Values estimated by a neural network for possibly hypothetical materials (not calculations)

La₂Pt₅In₃ intermetallic (space group Ibam)
functional: ML-r2SCAN
intensity reflection coefficient at 450 nm: 47 %

CaZnGa₅ intermetallic (space group P4/mmm)
functional: ML-r2SCAN
intensity reflection coefficient at 450 nm: 75 %

Zr₅Mn₄Ir intermetallic (space group P4/mmm)
functional: ML-r2SCAN
intensity reflection coefficient at 450 nm: 48 %

Ni₅CuB₂ (nickel copper boride) (space group Immm)
functional: ML-r2SCAN
intensity reflection coefficient at 450 nm: 53 %

Ti2Ta2Cu (space group I4/mmm)
functional: ML-r2SCAN
intensity reflection coefficient at 450 nm: 51 %

SrNiPN (space group P4/nmm)
functional: ML-r2SCAN
intensity reflection coefficient at 450 nm: 27 %

Mg₂Ta₃Nb₄Sn₂Au₄ (space group I4̄m2)
functional: ML-r2SCAN
intensity reflection coefficient at 450 nm: 52 %

Nb6Mo5Ru (space group Immm)
functional: ML-r2SCAN
intensity reflection coefficient at 450 nm: 57 %

Ni₂IrGa intermetallic (space group P4/mmm)
functional: ML-r2SCAN
intensity reflection coefficient at 450 nm: 59 %

RaLa₄Ge₄PPt₂ (space group Cmcm)
functional: ML-r2SCAN
intensity reflection coefficient at 450 nm: 40 %

Sr₃Ti₃Zn₃In₄Ni₄ (space group R3̄m)
functional: ML-r2SCAN
intensity reflection coefficient at 450 nm: 51 %

Ca₂MgAl₂VPt₂ (space group P4/nmm)
functional: ML-r2SCAN
intensity reflection coefficient at 450 nm: 51 %

MgZn2Ga (space group Amm2)
functional: ML-r2SCAN
intensity reflection coefficient at 450 nm: 79 %

RhZn₂Si₂ (rhodium zinc silicide) (space group P3̄m1)
functional: ML-r2SCAN
intensity reflection coefficient at 450 nm: 51 %

Mg₂Zn₂Ag intermetallic (space group P4/mbm)
functional: ML-r2SCAN
intensity reflection coefficient at 450 nm: 80 %

ThOsGe (space group I4/mmm)
functional: ML-r2SCAN
intensity reflection coefficient at 450 nm: 48 %

Hf₆TaGa intermetallic (space group Amm2)
functional: ML-r2SCAN
intensity reflection coefficient at 450 nm: 52 %

Sc3Al3Cr2AsIr3Pd11 (space group P31m)
functional: ML-r2SCAN
intensity reflection coefficient at 450 nm: 52 %

TbCu4Ag (space group F-43m)
functional: ML-r2SCAN
intensity reflection coefficient at 450 nm: 55 %

Ag₄CuZn₅ intermetallic (space group P4/mmm)
functional: ML-r2SCAN
intensity reflection coefficient at 450 nm: 57 %

Sr₂Ag₃In₄Sn intermetallic (space group P4̄m2)
functional: ML-r2SCAN
intensity reflection coefficient at 450 nm: 54 %

RhIrCoIn (space group F-43m)
functional: ML-r2SCAN
intensity reflection coefficient at 450 nm: 56 %

LaV₂In₂ intermetallic (space group P4/mbm)
functional: ML-r2SCAN
intensity reflection coefficient at 450 nm: 52 %

ordered HfGe₀.₇₅Si₀.₂₅ (space group Pm)
functional: ML-r2SCAN
intensity reflection coefficient at 450 nm: 45 %

YSiIn₄ (space group I4/mcm)
functional: ML-r2SCAN
intensity reflection coefficient at 450 nm: 66 %

YW₂AuP₂ (yttrium tungsten gold phosphide) (space group P3̄m1)
functional: ML-r2SCAN
intensity reflection coefficient at 450 nm: 49 %

ZrTb2Mg3 (space group P4/mmm)
functional: ML-r2SCAN
intensity reflection coefficient at 450 nm: 54 %

Mg₄CuZn intermetallic (space group I4/mcm)
functional: ML-r2SCAN
intensity reflection coefficient at 450 nm: 84 %

LiAu3 (space group Pm-3m)
functional: ML-r2SCAN
intensity reflection coefficient at 450 nm: 48 %

RbY₇Te₂₀ (rubidium yttrium telluride) (space group Cmcm)
functional: ML-r2SCAN
intensity reflection coefficient at 450 nm: 32 %

Ba₃Rh₈B₆ (barium rhodium boride) (space group Fmmm)
functional: ML-r2SCAN
intensity reflection coefficient at 450 nm: 42 %

SrMn₂Ga₅ intermetallic (space group Immm)
functional: ML-r2SCAN
intensity reflection coefficient at 450 nm: 56 %